Surrogate-model predictions

ML-r2SCAN+rVV10 predicts that cubic RbBr(100) on tetragonal AgYTe2(001) has a W_sep of 0.37 J/m².
ML-r2SCAN+rVV10 gives tetragonal MoSi2(001) on tetragonal NdSF(001) (remark: this method failed a lab check: work of separation) a W_sep of 1.09 J/m².
ML-r2SCAN+rVV10 predicts that cubic Au(111) on orthorhombic V3B4(001) has a W_sep of 3.54 J/m².
ML-r2SCAN+rVV10 predicts that orthorhombic Ag2BaSnSe4(010) on rhombohedral RbLuSe2(0001) has a W_sep of 0.33 J/m².
ML-r2SCAN+rVV10 predicts that Cmmm Nb5B6(010) on Pm-3m ScRh3(110) has a W_sep of 5.11 J/m².
ML-r2SCAN+rVV10 gives rhombohedral GeTe(11-20) on monoclinic ScTaO4(110) a W_sep of 0.46 J/m².
ML-r2SCAN+rVV10 gives I-43d Cu15Si4(100) on Fm-3m TbTe(100) a W_sep of 1.52 J/m².
ML-r2SCAN+rVV10 gives orthorhombic SrZrO3(010) on cubic Mg2Sn(111) a W_sep of 1.24 J/m².
ML-r2SCAN+rVV10 predicts that cubic Ba2MgWO6(100) on cubic AlP(110) has a W_sep of 1.24 J/m².
ML-r2SCAN+rVV10 predicts that orthorhombic PtGe2(010) on tetragonal Co2B(110) has a W_sep of 3.48 J/m².
ML-r2SCAN+rVV10 gives cubic YRh2(111) on W(111) (Im-3m) a W_sep of 4.16 J/m².
ML-r2SCAN+rVV10 predicts that tetragonal Ti5Se4(110) on orthorhombic Ca2GeO4(100) (remark: this method failed a lab check: work of separation) has a W_sep of 0.97 J/m².